Rough figures, taken from calculations and perturbed at random.

Turning to the N_O–Sc_Hf pair in ferroelectric orthorhombic hafnium dioxide, the approximate DFT-r2SCAN association energy ((N_O-Sc_Hf)^••• formed from N_O^•••• + Sc_Hf′, > 0 is attractive) amounts to 1.25 eV.
We report the approximate PBE0 association energy ((C_O-C_O)^•••••••• formed from C_O^•••• + C_O^••••, > 0 is attractive) for the C_O–C_O pair in bixbyite indium sesquioxide (remark: C_O–C_O(+8) is lower with its parts further apart; C_O–C_O(+8) may not be converged; the host may rearrange around C_O(+4); a level of C_O–C_O may be missing) as -4.2 eV.
With exchange and correlation described by approximate PBE0, the association energy ((Ti_Zr-O_i)′′ formed from Ti_Zr^× + O_i′′, > 0 is attractive) for Ti on Zr's site next to interstitial O in monoclinic ZrO2 (P21/c) is about 0.1 eV.
For the Ag_Zn–Si_Zn pair in wurtzite zinc(II) oxide (#186), the association energy ((Ag_Zn-Si_Zn)^•• formed from Ag_Zn^× + Si_Zn^••, > 0 is attractive) expected from approximate DFT-HSE06 is 0.33 eV.
For the association energy (n-type limit, EF = Ec, > 0 is attractive) of Al on Ga's site next to F on O's site in InGaZnO4 (P2/m, an ordered alloy), approximate DFT-HSE06 yields 0.27 eV.
